Properties predicted by machine learning for known or invented materials:

When the Fm-3m LiBr(110)/F-43m SiGe(110) heterointerface is calculated with ML-r2SCAN+rVV10 with HSE06 band edges, the valence band lineup (LiBr measured from SiGe) is -3.51 eV.
We ran ML-r2SCAN+rVV10 with HSE06 band edges on the P-3m1 La2O3(0001)/F-43m GaN(110) heterointerface and found that its valence band lineup (La2O3 measured from GaN) is -1.09 eV.
We ran ML-r2SCAN+rVV10 with HSE06 band edges on the C2/m PaOBr3(001)/Fd-3m Si(100) heterointerface and found that its valence band lineup (PaOBr3 measured from Si) is -1.86 eV.
When Fm-3m MgSe(100) on I4/mmm Sr3Ru2O7(001) is calculated with ML-r2SCAN+rVV10 with HSE06 band edges, the valence band lineup (MgSe measured from Sr3Ru2O7) is 0.49 eV.
We ran ML-r2SCAN+rVV10 with HSE06 band edges on the P-31m BaSb2O6(11-20)/F-43m AlP(100) heterointerface and found that its valence band lineup (BaSb2O6 measured from AlP) is -3.00 eV.
We ran ML-r2SCAN+rVV10 with HSE06 band edges on P63mc PbI2(0001) [4H polytype] on Pm-3m ScF3(110) and found that its valence band lineup (PbI2 measured from ScF3) is 5.50 eV.
We ran ML-r2SCAN+rVV10 with HSE06 band edges on the P-6m2 GaSe(0001)/C2/c Nb2O5(100) heterointerface and found that its valence band lineup (GaSe measured from Nb2O5) is 3.15 eV.
We ran ML-r2SCAN+rVV10 with HSE06 band edges on I4/mmm Ca4As2O(101) on P-3m1 Mg3P2(0001), fit 3 and found that its valence band lineup (Ca4As2O measured from Mg3P2) is 0.29 eV.
We ran ML-r2SCAN+rVV10 with HSE06 band edges on P4/nmm LaSF(001) on P42/nmc HfO2(001) and found that its valence band lineup (LaSF measured from HfO2) is 1.90 eV.
When the Fm-3m RbH(100)/Fm-3m YN(100) heterointerface, coincidence cell 2 is calculated with ML-r2SCAN+rVV10 with HSE06 band edges, the valence band lineup (RbH measured from YN) is -1.76 eV.
We ran ML-r2SCAN+rVV10 with HSE06 band edges on the Pm-3m KMgF3(110)/P6_3mc PbI2(0001) [4H polytype] heterointerface and found that its valence band lineup (KMgF3 measured from PbI2) is -3.98 eV.
When the Pm-3m CsPbBr3(100)/P6_3/mmc WS2(0001) heterointerface is calculated with ML-r2SCAN+rVV10 with HSE06 band edges, the valence band lineup (CsPbBr3 measured from WS2) is 0.69 eV.
When the P-3m1 MgO2H2(0001)/P-3m1 SrZn2P2(0001) heterointerface is calculated with ML-r2SCAN+rVV10 with HSE06 band edges, the valence band lineup (MgO2H2 measured from SrZn2P2) is -2.51 eV.
When Cmc21 BaMgF4(010) on Fm-3m Rb2TeCl6(100) is calculated with ML-r2SCAN+rVV10 with HSE06 band edges, the valence band lineup (BaMgF4 measured from Rb2TeCl6) is -3.86 eV.
When I4/mmm Ba2HfS4(110) on P21/c Bi2O3(010) is calculated with ML-r2SCAN+rVV10 with HSE06 band edges, the valence band lineup (Ba2HfS4 measured from Bi2O3) is 0.53 eV.
When the P-3m1 MgBr2(0001)/Fm-3m NaBr(100) heterointerface is calculated with ML-r2SCAN+rVV10 with HSE06 band edges, the valence band lineup (MgBr2 measured from NaBr) is -1.02 eV.
We ran ML-r2SCAN+rVV10 with HSE06 band edges on the Fd-3m Si(111)/Pmn2_1 Ag2MnSiSe4(010) heterointerface and found that its valence band lineup (Si measured from Ag2MnSiSe4) is 0.59 eV.
When Fd-3m Si(110) on P21/m HfSe3(001), fit 2 is calculated with ML-r2SCAN+rVV10 with HSE06 band edges, the valence band lineup (Si measured from HfSe3) is 0.04 eV.
When I-42d MgGeAs2(110) on F-43m CuI(100) is calculated with ML-r2SCAN+rVV10 with HSE06 band edges, the valence band lineup (MgGeAs2 measured from CuI) is -0.11 eV.
When the Pm-3m KMnF3(100)/P6_3/mmc MoTe2(0001) heterointerface is calculated with ML-r2SCAN+rVV10 with HSE06 band edges, the valence band lineup (KMnF3 measured from MoTe2) is -0.82 eV.
We ran ML-r2SCAN+rVV10 with HSE06 band edges on the P6_3/mmc AgAlO2(10-10)/P6_3/mmc WSe2(0001) heterointerface and found that its valence band lineup (AgAlO2 measured from WSe2) is -1.46 eV.
We ran ML-r2SCAN+rVV10 with HSE06 band edges on the P6_3mc CdS(11-20)/P-4m2 Ga2AsP(100) [zincblende (110)] heterointerface and found that its valence band lineup (CdS measured from Ga2AsP) is -1.28 eV.
When the Pnna BiTaO4(010)/P2_1/c As2Se3(010) heterointerface is calculated with ML-r2SCAN+rVV10 with HSE06 band edges, the valence band lineup (BiTaO4 measured from As2Se3) is -0.60 eV.
We ran ML-r2SCAN+rVV10 with HSE06 band edges on the F-43m GaAs(100)/I4/mmm Ca2ZnN2(001) heterointerface and found that its valence band lineup (GaAs measured from Ca2ZnN2) is 0.63 eV.
When the Pm-3m ScF3(110)/I4_1/amd GdVO4(100) heterointerface is calculated with ML-r2SCAN+rVV10 with HSE06 band edges (remark: 4f levels left out), the valence band lineup (ScF3 measured from GdVO4) is -2.30 eV.
We ran ML-r2SCAN+rVV10 with HSE06 band edges on the I4/mmm CaO2(001)/P-3m1 CaI2(0001) heterointerface and found that its valence band lineup (CaO2 measured from CaI2) is 0.45 eV.
When the Fm-3m CeO2(110)/Pm-3m BaSnO3(100) heterointerface is calculated with ML-r2SCAN+rVV10 with HSE06 band edges, the valence band lineup (CeO2 measured from BaSnO3) is -0.21 eV.
When the Pnnm FeSe2(010)/R-3m RbDyO2(0001) heterointerface is calculated with ML-r2SCAN+rVV10 with HSE06 band edges (remark: 4f levels left out), the valence band lineup (FeSe2 measured from RbDyO2) is -0.19 eV.
We ran ML-r2SCAN+rVV10 with HSE06 band edges on P213 RuSi(110) on Fdd2 Ba3P4(010) and found that its valence band lineup (RuSi measured from Ba3P4) is 0.39 eV.
When Fm-3m Xe(100) on Pca21 ZrO2(100) is calculated with ML-r2SCAN+rVV10 with HSE06 band edges, the valence band lineup (Xe measured from ZrO2) is 0.15 eV.
When P4/nmm NaMgAs(001) on P63mc ZnO(11-20), fit 2 is calculated with ML-r2SCAN+rVV10 with HSE06 band edges, the valence band lineup (NaMgAs measured from ZnO) is 1.88 eV.
We ran ML-r2SCAN+rVV10 with HSE06 band edges on Fm-3m SrSe(100) on Pmn21 Ag3PS4(010) and found that its valence band lineup (SrSe measured from Ag3PS4) is 0.27 eV.